ML estimates (not first-principles results)

[ML-r²SCAN+D3] glassy germanium-silicon-selenium (16 at.% Ge, 44 at.% Si and 40 at.% Se) (remark: a learned potential made the glass): formation energy = -0.19 eV/atom
[ML-DFT-r2SCAN] ScPd3In2 (space group P-3m1): shear modulus = 36.5 GPa
[ML-HSE06 + SOC] ZnSe0.25Te0.75/In0.25Ga0.75As0.5625Sb0.4375 heterostructure, pseudomorphic on InP(001) (remark: this method failed a lab check): electron barrier from the first layer into the second = -0.76 eV
[ML-r²SCAN with HSE06 band edges] YGa3N4 (space group Pca2_1), S(N) center (remark: further charges may be stable): transition level above valence band (+1/0) = 2.73 eV
[ML-HSE06 + SOC] In0.25Ga0.75As0.75Sb0.25/AlAs0.6875Sb0.3125 heterostructure, pseudomorphic on GaAs(001) (remark: this method failed a lab check): hole barrier from the first layer into the second = 0.46 eV
[ML-DFT-r2SCAN] glassy Zr15.2Ga11.1La10.7O63 (remark: a learned potential made the glass): static dielectric constant = 20.5
[ML-DFT-r2SCAN] Y2Zn3Au2 (space group C2/m): plasma frequency = 4.34 eV
[ML-DFT-r2SCAN] La2Pd5Ga (space group I4mm), (100) surface: surface energy = 1.08 J/m2
[ML-DFT-r2SCAN] Cs3ZrOF5 (space group I4mm): electron effective mass = 0.55 m_e
[ML-r²SCAN+rVV10] AgMg(110) on Y2Si2O7(111) (thortveitite structure) (remark: this method failed a lab check): work of separation = 0.89 J/m²
[ML-r²SCAN+D3] glassy germanium-arsenic-selenium-sulfur (12 at.% Ge, 39 at.% As, 8 at.% Se and 41 at.% S) (remark: a learned potential made the glass): formation energy = -0.08 eV/atom
[an ML model of a dielectric-dependent hybrid + SOC] Sr0.5Pb0.5HfO3/barium stannate heterostructure, pseudomorphic on SrZr0.25Hf0.75O3(001) (remark: this method failed a lab check): hole barrier from the first layer into the second = 1.29 eV
[ML-DFT-r2SCAN] Pd7Cu2 (space group P-31m): formation energy = -0.03 eV/atom
[ML-DFT-r2SCAN] La4CrOSe6 (space group Pmn21), neutral O vacancy, O-rich: formation energy = 6.09 eV
[ML-DFT-r2SCAN] Sc3Pt on an a-HfO2 substrate, with 2 interfacial O atoms per nm² (remark: a learned potential made the glass): unrelaxed work of separation = 4.06 J/m²
[an ML model of the study of a defect (r²SCAN, against HSE06's band edges)] BaNb6O16 (space group Amm2), N(O) center (remark: further charges may be stable): defect's formation energy in mid-gap, under the growth that favours it = 2.57 eV